Estimated by a model fitted to DFT

* tetragonal TiH2 (101) grown on cubic LaRu2 (111): estimated r2SCAN+rVV10 work of separation 1.96 J/m²
* bcc Ta (111) grown on orthorhombic Sr2Ge (010): estimated r2SCAN+rVV10 (remark: this method failed a lab check: work of separation) work of separation 2.41 J/m²
* body-centered tetragonal In (001) grown on tetragonal Mn2Au (110): estimated r2SCAN+rVV10 work of separation 1.68 J/m²
* tetragonal CuAu (101) grown on hexagonal CdSe (10-10): estimated r2SCAN+rVV10 (remark: this method failed a lab check: work of separation) work of separation 1.01 J/m²
* P-6m2 NbN(10-10) on I-4 InPS4(100): estimated r2SCAN+rVV10 (remark: this method failed a lab check: work of separation) work of separation 0.27 J/m²
* cubic LaZn (110) grown on tetragonal CuAlS2 (110): estimated r2SCAN+rVV10 (remark: this method failed a lab check: work of separation) work of separation 1.72 J/m²
* tetragonal Nb5Si3 (110) grown on tetragonal BaTe2 (112): estimated r2SCAN+rVV10 (remark: this method failed a lab check: work of separation) work of separation 2.36 J/m²
* Pmmn CuTe(001) on P63/mmc Ti(0001): estimated r2SCAN+rVV10 work of separation 2.13 J/m²
* tetragonal Cs2HgO2 (110) grown on tetragonal BaTiO3 (110): estimated r2SCAN+rVV10 work of separation 0.68 J/m²
* P4/mmm CoPt(001) on I4/mcm Ta2B(211): estimated r2SCAN+rVV10 work of separation 5.62 J/m²
* orthorhombic Ta3S2 (010) grown on cubic CaS (100): estimated r2SCAN+rVV10 (remark: this method failed a lab check: work of separation) work of separation 0.33 J/m²
* Fd-3m Ge(110) on Fm-3m Mg2Sn(110): estimated r2SCAN+rVV10 work of separation 1.38 J/m²
* Pm-3m RuAl(110) on P4/mmm CoPt(001): estimated r2SCAN+rVV10 work of separation 4.21 J/m²
* cubic YIr2 (100) grown on perovskite GdScO3 (100): estimated r2SCAN+rVV10 (remark: this method failed a lab check: work of separation) work of separation 2.04 J/m²
* bcc Li (110) grown on orthorhombic Nb3B4 (101): estimated r2SCAN+rVV10 work of separation 2.61 J/m²
* hexagonal MgTe (10-10) grown on orthorhombic Ba3P4 (010): estimated r2SCAN+rVV10 work of separation 0.79 J/m²
* Pm-3m Ca3BiN(110) on R-3c IrF3(10-14): estimated r2SCAN+rVV10 work of separation 3.19 J/m²
* cubic V3Sb (100) grown on TiSi2 (010) [Cmcm]: estimated r2SCAN+rVV10 work of separation 4.21 J/m²
* Fm-3m CaTe(100) on Fm-3m MnO(100): estimated r2SCAN+rVV10 work of separation 0.59 J/m²
* P63/mmc WB2(0001) on I41/a CaWO4(101): estimated r2SCAN+rVV10 (remark: this method failed a lab check: work of separation) work of separation 1.22 J/m²
* hexagonal YB2 (11-20) grown on cubic Laves phase PrPt2 (110): estimated r2SCAN+rVV10 work of separation 3.4 J/m²
* hexagonal Tm (0001) grown on rhombohedral NaRhO2 (10-14): estimated r2SCAN+rVV10 (remark: this method failed a lab check: work of separation) work of separation 3.76 J/m²
* hexagonal LiPd (0001) grown on SnSe (111) [Cmcm]: estimated r2SCAN+rVV10 (remark: this method failed a lab check: work of separation) work of separation 1.73 J/m²
* monoclinic TaTe2 (20-1) grown on monoclinic Ir4Si5 (10-1): estimated r2SCAN+rVV10 work of separation 1.16 J/m²
* tetragonal Nb3B2 (100) grown on fcc Al (111): estimated r2SCAN+rVV10 work of separation 3.75 J/m²
* cubic BaF2 (111) grown on hexagonal Na3As (0001): estimated r2SCAN+rVV10 work of separation 0.44 J/m²
* trigonal Sc2C (0001) grown on tetragonal Cu2CdGeSe4 (001): estimated r2SCAN+rVV10 (remark: this method failed a lab check: work of separation) work of separation 2.49 J/m²
* cubic Tl2PtCl6 (110) grown on orthorhombic La2TiO5 (100): estimated r2SCAN+rVV10 work of separation 0.55 J/m²
* CsCl-type SmRh (100) grown on cubic HfC (100): estimated r2SCAN+rVV10 work of separation 3.21 J/m²
* rhombohedral LiPb (01-12) grown on trigonal Li2CeP2 (0001): estimated r2SCAN+rVV10 (remark: this method failed a lab check: work of separation) work of separation 0.68 J/m²
* CsCl-type NdHg (111) grown on cubic HfO2 (111): estimated r2SCAN+rVV10 (remark: this method failed a lab check: work of separation) work of separation 1.08 J/m²
* cubic TaIr3 (100) grown on cubic ZrB12 (100): estimated r2SCAN+rVV10 work of separation 5.55 J/m²